Estimates, from a fitted model

# ML-estimated thermal conductivity k [W/(m K)]; ML-estimated bulk modulus B [GPa]; ML-estimated Debye characteristic temperature [K]
Sc0.49Yb1.51Si2O7, 3.87 160 522
Cr1.7CuSn0.3S4, 1.85 90 329
TlI3, 0.444 10 92.1
CsO6Ti2Y, 1.93 110 454
NbCoIn, 6.9 160 330
AlSi2, 55 90 511
TbCeI4, 0.83 21 127
LaFe4Ni5As14, 2.16 120 371
Ba16Co3Sn7Ge4, 0.57 29 168
AlPt4Au, 28.2 240 238
Ru3S4I, 7.1 100 312
NaLiAl2Se4, 1.83 34 234
Pb0.25Mn0.75F2, 1.61 76 329
Ta2AgBi3Te2Se8, 0.65 38 159
CrAs2, 6.4 120 431
Ca0.8Ge0.2S, 2.33 60 383
Ca0.9Ba0.1Cu1.75P2, 19.7 80 344
CsBa3Cu11Se9, 0.463 47 213
Al2Ge2Se5, 1.68 32 219
TmGa8.99Cu3.01, 31.8 90 337
cubic VAg3Se4 (I-43m), 0.60 28 146
Cs2WO2Cl4, 0.57 11 123
Mg6Cd2CuTe9, 1.97 39 186
As3Ru, 9.7 130 388
triclinic SrPbAs2O7 (P-1), 1.46 62 311
LaSbO, 9.2 70 253
BaF12Sb2, 1.37 22 233
YbMg2As2, 3.57 55 309
Cr4S3, 3.12 90 396
Rb3In2Se4, 0.78 21 154
Eu4S3N2, 2.78 80 266
Mg2Ge0.5Si0.5, 4.09 54 521